Estimated by a model fitted to DFT

compound, theory, remark, work of separation [J/m²]
I4/mmm MoSi2(110) on Fm-3m NiSi2(110), ML-estimated r2SCAN+rVV10, -, 2.68
cubic ThO2(110)/tetragonal CuAlS2(101) junction, ML-estimated r2SCAN+rVV10, -, 1.14
cubic LiCl(100)/rhombohedral AgScO2(0001) junction, ML-estimated r2SCAN+rVV10, -, 0.56
CoAl(110) on MoO2(010) (tugarinovite structure), ML-estimated r2SCAN+rVV10, "this method has passed no lab check, and failed one on pairs that react", 1.84
rhombohedral Ti2O3(11-20)/tetragonal MnPt(101) junction, ML-estimated r2SCAN+rVV10, -, 2.31
P63/mmc Nb2GaC(0001) on P-3m1 MgO2H2(0001), ML-estimated r2SCAN+rVV10, this method failed a lab check: work of separation, 0.82
hexagonal Cd(0001)/orthorhombic YScO3(100) junction, ML-estimated r2SCAN+rVV10, this method failed a lab check: work of separation, 0.68
cubic TbTe(100)/hexagonal Zn(0001) junction, ML-estimated r2SCAN+rVV10, -, 0.96
hexagonal Pd2Si(0001)/cubic ScPt3(111) junction, ML-estimated r2SCAN+rVV10, -, 3.33
Fm-3m VN(100) on Fd-3m YNi2(100), ML-estimated r2SCAN+rVV10, -, 2.41
film of Ce(001) on rutile-structured GeO2(110), ML-estimated r2SCAN+rVV10, this method failed a lab check: a work of adhesion's change between two substrates, 2.82
tetragonal TiAl(101)/orthorhombic BaAg2(011) junction, ML-estimated r2SCAN+rVV10, -, 1.73
Pm-3m HoTl(110) on Pm-3m SrMg(110), ML-estimated r2SCAN+rVV10, -, 1.46
cubic Ta(110)/tetragonal TiAl(101) junction, ML-estimated r2SCAN+rVV10, -, 4.21
hexagonal Hf(0001)/orthorhombic NbB(111) junction, ML-estimated r2SCAN+rVV10, -, 4.91
cubic Al(111)/cubic InTe(110) junction, ML-estimated r2SCAN+rVV10, -, 0.86